Estimated by a model fitted to DFT

Crystal	Functional	Remark	Interfacial work of separation [J/m2]
tetragonal BaZrN2(001) covered by rock-salt LiI(100)	ML-estimated r2SCAN+rVV10	-	0.51
CsCl-type ThTe(110) covered by fcc Cu(100)	ML-estimated r2SCAN+rVV10	-	2.19
bcc Nb(110) covered by orthorhombic HfSi2(001)	ML-estimated r2SCAN+rVV10	-	3.82
C49 ZrSi2(010) covered by cubic MgPd(110)	ML-estimated r2SCAN+rVV10	-	2.69
tetragonal WSi2(001) covered by orthorhombic W2C(111)	ML-estimated r2SCAN+rVV10	-	4.36
orthorhombic K2PtS2(011) covered by cubic FeNi3(110)	ML-estimated r2SCAN+rVV10	this method failed a lab check: work of separation	1.34
Y(0001) coating on BaO(110)	ML-estimated r2SCAN+rVV10	this method failed a lab check: a work of adhesion's change between two substrates	1.5
cubic Fe(110) covered by monoclinic TaSe3(10-1)	ML-estimated r2SCAN+rVV10	-	1.62
delafossite PtCoO2(0001) covered by hexagonal Ti(10-10)	ML-estimated r2SCAN+rVV10	-	7.8
tetragonal RbAgO(110) covered by delafossite PtCoO2(0001)	ML-estimated r2SCAN+rVV10	this method failed a lab check: work of separation	1.58
CuZn(110) coating on Ti2N(101)	ML-estimated r2SCAN+rVV10	this method has passed no lab check, and failed one on pairs that react	2.7
Pb(001) on NiSi2(110) (fluorite structure)	ML-estimated r2SCAN+rVV10	this method has passed no lab check, and failed one on pairs that react	1.12